Estimates, from a fitted model

For each compound: ML-estimated elastic stiffness constant C11 [GPa]; ML-estimated heat of formation [eV/atom]
Pt2LuSi2C is 265, -0.69
Se0.01O0.99 is 11.4, 0.11
Bi2CF2 [P-3m1, no. 164] is 68, -0.89
TaHO3 is 328, -2.47
NiClF is 114, -1.60
NbCe3 is 45.2, -0.04
Ce0.8Pr0.2Ni2B2C [I4/mmm] is 284, -0.50
Nb0.16Mo0.84 [Im-3m, no. 229] is 425, -0.08
Hf0.85Rh0.15 is 179, -0.32
Er0.02Sr0.98 is 17.2, -0.01
LiK2BiCl6 is 33.4, -1.70
ONi3 is 257, -0.45
Cu1.728Cd0.192Ti1.04O4 [Fd-3m, no. 227] is 270, -1.96
In3Br7 is 21.4, -0.95
NiSm3RbBr12 is 37.3, -1.88
Pd0.85Ag0.15 is 214, -0.04
KCl0.29Br0.71 is 36.7, -2.11
PbBa0.6Nb0.4O3 is 175, -2.23
Cu0.94Co0.06O2 is 164, -0.39
CoCu6Pt9 is 308, -0.10
TiNbMo [Im-3m, no. 229] is 260, -0.13
Tm2FeB4Si2 is 321, -0.65
CuNi4 is 249, -0.02
LiBaCl3 is 58, -2.63